# Output of a DFT surrogate

[ML-r2SCAN+rVV10 on a learned potential's paths] GdBiO4 (P21/c), O migration by the vacancy mechanism, charge: -2, path: the easiest: activation barrier for hopping = 0.69 eV
[ML-r2SCAN+rVV10 on a learned potential's paths] BiGaTe3 (P2/m), Bi diffusion via vacancies, ion charge: 3, path: the easiest: activation barrier for hopping = 1.20 eV
[ML-r2SCAN on a learned potential's paths] copper cadmium germanium sulfide (I-42m), Cu diffusion via vacancies, ion charge: 1, path: the easiest: activation barrier for hopping = 1.10 eV
[ML-r2SCAN on a learned potential's paths] Y9Ta3NbC7 (F-43m), interstitial C diffusion, path: the easiest: activation barrier for hopping = 1.41 eV
[ML-r2SCAN on a learned potential's paths] Ba2Al (Pnma), interstitial Ba diffusion, path: the easiest: activation barrier for hopping = 0.13 eV
[ML-r2SCAN on a learned potential's paths] ZrPtGe (Pnma), interstitial Pt diffusion, path: the easiest: activation barrier for hopping = 1.27 eV
[ML-r2SCAN on a learned potential's paths] Cu5Pd (Cmmm), Cu diffusion via vacancies, path: the easiest: activation barrier for hopping = 0.72 eV
[ML-r2SCAN+rVV10 on a learned potential's paths] bismuth trisulfide (R-3m), interstitial Bi diffusion, ion charge: 3, path: the easiest: activation barrier for hopping = 1.12 eV
[ML-HSE06 on a learned potential's paths] Ho2CuSi4O12 (P-1), Cu diffusion via vacancies, ion charge: 2, path: the easiest: activation barrier for hopping = 1.86 eV
[ML-r2SCAN on a learned potential's paths] Ag2CdGeS4 (I-42m), interstitial Ag diffusion, ion charge: 1, path: the easiest: activation barrier for hopping = 0.17 eV
[ML-HSE06 on a learned potential's paths] NaTlSnBr6 (P-31c), Br diffusion via vacancies, ion charge: -1, path: the easiest: activation barrier for hopping = 0.56 eV
[ML-r2SCAN on a learned potential's paths] C7H16N2O4S (P-1), O migration by the vacancy mechanism, charge: -2, path: the easiest: activation barrier for hopping = 1.06 eV